According to ML-r2SCAN with HSE06's shift, amorphous Nb50Se9Te41 (remark: a learned potential made the glass; this method failed a lab check) has a predicted Tauc gap energy E$_{T}$ of 1.73 eV.

According to ML-r2SCAN with HSE06's shift, amorphous Y61Ta33Mg6 oxide (remark: a learned potential made the glass; this method failed a lab check) has a predicted Tauc gap energy E$_{T}$ of 5.09 eV.